- PbHf$_{0.25}$Sn$_{0.75}$O$_{3}$/Ba$_{0.5}$Pb$_{0.5}$HfO$_{3}$ interface on a (001) GdScO$_{3}$ substrate: an ML model of a dielectric-dependent hybrid+SOC (remark: this method failed a lab check) band offset CBM(Ba$_{0.5}$Pb$_{0.5}$HfO$_{3}$) − CBM(PbHf$_{0.25}$Sn$_{0.75}$O$_{3}$) 0.62 eV
- Sr$_{0.5}$Pb$_{0.5}$SnO$_{3}$/LaInO$_{3}$ interface on a (001) LaInO$_{3}$ substrate: an ML model of a dielectric-dependent hybrid+SOC (remark: this method failed a lab check) band offset CBM(LaInO$_{3}$) − CBM(Sr$_{0.5}$Pb$_{0.5}$SnO$_{3}$) 1.41 eV
- β-Al$_{1.25}$In$_{0.5}$Ga$_{0.25}$O$_{3}$/β-Al$_{0.75}$Ga$_{1.25}$O$_{3}$ interface on a ($\bar{2}$01) β-Al$_{1.5}$In$_{0.5}$O$_{3}$ substrate: an ML model of a dielectric-dependent hybrid+SOC (remark: this method failed a lab check) band offset CBM(β-Al$_{0.75}$Ga$_{1.25}$O$_{3}$) − CBM(β-Al$_{1.25}$In$_{0.5}$Ga$_{0.25}$O$_{3}$) -0.09 eV
- KTa$_{0.25}$Nb$_{0.75}$O$_{3}$/SrSnO$_{3}$ interface on a (001) LaInO$_{3}$ substrate: an ML model of a dielectric-dependent hybrid+SOC (remark: this method failed a lab check) band offset CBM(SrSnO$_{3}$) − CBM(KTa$_{0.25}$Nb$_{0.75}$O$_{3}$) 0.49 eV